| compound | space group | case | functional | remark | result |
|---|---|---|---|---|---|
| β-Ga1.75In0.25O3/β-Ga0.5Al1.5O3 interface, (−201) orientation, at the in-plane lattice constant of β-Al0.25In0.5Ga1.25O3 | - | - | an ML model of a dielectric-dependent hybrid with spin–orbit coupling | this method failed a lab check | Ev(β-In0.25Ga1.75O3) - Ev(β-Al1.5Ga0.5O3) 0.39 eV |
| SnNi2Te3 | P2_1/m, #11 | (21-1) surface | an ML model of the study of adsorption in HSE06 (starting from r2SCAN+rVV10's structures) | - | S adsorption energy (HSE06) 0.31 eV |
| Ta3Hf/a-HfSiO4 interface | - | - | ML-r2SCAN meta-GGA | a learned potential made the glass | unrelaxed work of separation 2.53 J/m2 |
| melt-quenched amorphous AlAsSe (atomic ratio Al:As:Se = 39:21:40) | - | - | ML-r2SCAN+rVV10 | a learned potential made the glass | ΔE_form -0.65 eV per atom |
| Li2Ga2TeS3 | C2, #5 | - | ML-r2SCAN+rVV10 | - | predicted electronic band gap 2.88 eV |
| CF3 | P-1, #2 | (01-1) surface | ML-r2SCAN+rVV10 | - | surface energy σ 0.10 J/m2 |
| Sr3VGa2Re5Ag3 | R-3m, #166 | (11-20) surface | ML-r2SCAN meta-GGA | - | surface energy σ 1.27 J/m2 |
| ScPtP | P-62m | (11-21) surface | an ML model of the study of adsorption in HSE06+D4 (starting from r2SCAN's structures) | - | adsorption energy ΔE_H calculated with HSE06+D4 -0.81 eV |
| NiAl(110) on LiCl(001) (rock salt structure) | - | - | ML-r2SCAN+rVV10 with HSE06 band edges | - | Schottky barrier height for electrons 4.51 eV |
| tetragonal PdS(110) on a tetragonal AlInP2(100) [zincblende (110)] substrate, lattice match 2 | - | - | ML-r2SCAN+rVV10 with HSE06 band edges | - | Ev(PdS) - Ev(AlInP2) -0.11 eV |
| Sr3HfNi7Sb3P4 | Fmm2, #42 | - | ML-HSE06 hybrid DFT | - | predicted electronic band gap 0.00 eV |
| La3MgGaSe7 | P63 | - | ML-r2SCAN+rVV10 | - | effective mass (holes) 0.98 m₀ |
| ZnGaSbS4 | F-43m, #216 | - | ML-r2SCAN meta-GGA | - | predicted electronic band gap 1.46 eV |
| I-42m Zr3GeO8(001) on P21/m TiS3(001) | - | - | ML-r2SCAN+rVV10 with HSE06 band edges | - | Ev(Zr3GeO8) - Ev(TiS3) -2.57 eV |
| a-AlSi (atomic ratio Al:Si = 76:24) | - | - | ML-r2SCAN meta-GGA | a learned potential made the glass | density ρ 3.51 g/cc |
| CaZnSi2O6 | C2/c, #15 | Ni on the Zn site (Ni_Zn) | ML-DD-RSH-CAM | further charges may be stable | (0/-1) charge transition level above the VBM 7.14 eV |